Estimated by a model fitted to DFT

Q: What does surrogate r²SCAN+rVV10 give for a Ba3P4(110) [Fdd2]/gallium antimonide (110) [F-43m] stack?
A: The interface separation energy is 0.6 J m-2.

Q: What does surrogate r²SCAN+rVV10 give for a Ti5Al2C3(0001) [R-3m]/gadolinium aluminate (100) [Pnma] stack (remark: this method failed a lab check: work of separation)?
A: The interface separation energy is 2.58 J m-2.

Task: estimate the surrogate r²SCAN+rVV10 result for a zirconium monotelluride (10-10) [P-6m2]/ruthenium aluminide (100) [Pm-3m] stack.
Answer: interface separation energy 2.67 J m-2

Q: What does surrogate r²SCAN+rVV10 give for a barium titanate (110) [P4mm]/thallium iodide (111) [Cmcm] stack?
A: The interface separation energy is 0.47 J m-2.

Task: estimate the surrogate r²SCAN+rVV10 result for a V6Si5(011) [Ibam]/Cu3VS4(110) [P-43m] stack (remark: this method failed a lab check: work of separation).
Answer: interface separation energy 1.82 J m-2

Q: What does surrogate r²SCAN+rVV10 give for Pm-3m TiIr3(100) on P-62m Pt2Ge(10-10)?
A: The interface separation energy is 4.92 J m-2.

Q: What does surrogate r²SCAN+rVV10 give for P4/mbm V3B2(100) on Cmcm Hf3AlN(021)?
A: The interface separation energy is 4.88 J m-2.

Task: estimate the surrogate r²SCAN+rVV10 result for an AuSn4(010) [Ccce]/silver indium oxide (01-12) [R-3m] stack (remark: this method failed a lab check: work of separation).
Answer: interface separation energy 0.9 J m-2

Task: estimate the surrogate r²SCAN+rVV10 result for I4/mcm TiSb2(110) on Pm-3m Ni3Si(110).
Answer: interface separation energy 3.44 J m-2

Q: What does surrogate r²SCAN+rVV10 give for a silicon(100) [Fd-3m]/zinc chromite (100) [Fd-3m] stack?
A: The interface separation energy is 2.93 J m-2.

Q: What does surrogate r²SCAN+rVV10 give for an iridium(100) [Fm-3m]/CZTS(001) [I-4] stack (remark: this method failed a lab check: work of separation)?
A: The interface separation energy is 2.34 J m-2.

Q: What does surrogate r²SCAN+rVV10 give for Fm-3m Pt(110) on Fd-3m LiGa(111)?
A: The interface separation energy is 3.85 J m-2.

Q: What does surrogate r²SCAN+rVV10 give for an YPd3(110) [Pm-3m]/SrGd2O4(001) [Pnma] stack (remark: this method failed a lab check: work of separation)?
A: The interface separation energy is 1.45 J m-2.

Task: estimate the surrogate r²SCAN+rVV10 result for a titanium(0001) [P63/mmc]/lithium phosphate (110) [Pnma] stack (remark: this method failed a lab check: work of separation).
Answer: interface separation energy 1.1 J m-2

Q: What does surrogate r²SCAN+rVV10 give for a Pt2Si3(0001) [P63/mmc]/LiPd(0001) [P-6m2] stack?
A: The interface separation energy is 3.12 J m-2.

Task: estimate the surrogate r²SCAN+rVV10 result for an aluminum diboride (10-12) [P6/mmm]/potassium bromide (100) [Fm-3m] stack (remark: this method failed a lab check: work of separation).
Answer: interface separation energy 0.4 J m-2

Q: What does surrogate r²SCAN+rVV10 give for Ca(111) on B-ended NbB2(0001) (aluminium diboride structure) (remark: this method has passed no lab check, and failed one on pairs that react)?
A: The work of interfacial separation per unit area is 3.19 J m-2.

Task: estimate the surrogate r²SCAN+rVV10 result for an AlInN2(010) [Pmc21] [wurtzite (10-10)]/RbAgO(110) [I4/mmm] stack.
Answer: interface separation energy 1.12 J m-2

Q: What does surrogate r²SCAN+rVV10 give for a barium hydride chloride (101) [P4/nmm]/Cu2HgSiTe4(001) [I-42m] stack?
A: The interface separation energy is 0.58 J m-2.

Q: What does surrogate r²SCAN+rVV10 give for a dimolybdenum nitride (001) [I41/amd]/SmRh(100) [Pm-3m] stack?
A: The interface separation energy is 3.79 J m-2.

Task: estimate the surrogate r²SCAN+rVV10 result for a niobium-tin(100) [Pm-3n]/FeAl3Si2(001) [Pbcn] stack.
Answer: interface separation energy 3.67 J m-2

Task: estimate the surrogate r²SCAN+rVV10 result for an YMg(110) [Pm-3m]/titanium disilicide (021) [Cmcm] stack.
Answer: interface separation energy 2.7 J m-2

Task: estimate the surrogate r²SCAN+rVV10 result for Cmcm NiB(010) on C2/m TaSb2(10-1).
Answer: interface separation energy 1.36 J m-2

Task: estimate the surrogate r²SCAN+rVV10 result for a palladium monogermanide (111) [Pnma]/tantalum monoboride (111) [Cmcm] stack.
Answer: interface separation energy 3.14 J m-2

Q: What does surrogate r²SCAN+rVV10 give for a magnesium(10-10) [P63/mmc]/Pt2Ge3(100) [Pnma] stack?
A: The interface separation energy is 2.4 J m-2.

Task: estimate the surrogate r²SCAN+rVV10 result for a zirconium dihydride (101) [I4/mmm]/vanadium diboride (10-12) [P6/mmm] stack.
Answer: interface separation energy 3.35 J m-2

Task: estimate the surrogate r²SCAN+rVV10 result for a Nb3Au(100) [Pm-3n]/zirconium disilicide (001) [Cmcm] stack.
Answer: interface separation energy 3.33 J m-2

Task: estimate the surrogate r²SCAN+rVV10 result for a pentatantalum trisilicide (110) [I4/mcm]/PdCu3(110) [Pm-3m] stack.
Answer: interface separation energy 4.59 J m-2

Task: estimate the surrogate r²SCAN+rVV10 result for an aluminum fluoride (10-11) [R-3c]/gallium phosphate (0001) [P3121] stack.
Answer: interface separation energy 1.79 J m-2

Q: What does surrogate r²SCAN+rVV10 give for tantalum(110) deposited on nickel germanide (111) (remark: this method has passed no lab check, and failed one on pairs that react)?
A: The work of interfacial separation per unit area is 4.01 J m-2.

Task: estimate the surrogate r²SCAN+rVV10 result for a scandium diboride (10-11) [P6/mmm]/V3Ge(110) [Pm-3n] stack.
Answer: interface separation energy 4.16 J m-2

Q: What does surrogate r²SCAN+rVV10 give for a copper monotelluride (001) [Pmmn]/LaRu2(100) [Fd-3m] stack?
A: The interface separation energy is 1.55 J m-2.